At the ML-r2SCAN level, Ti2TaSi2 [#127] shows a lowest plasma frequency of 3.33 eV.